ML-DFT (r2SCAN) gives melt-quenched amorphous TaSrHfYOx (Ta:Sr:Hf:Y = 45:28:20:7) (remark: a learned potential made the glass) a dielectric constant κ (static) of 16.2. ML-DFT (r2SCAN) gives amorphous N78B17Si5 oxynitride with 10% N (remark: a learned potential made the glass) a dielectric constant κ (static) of 6.37.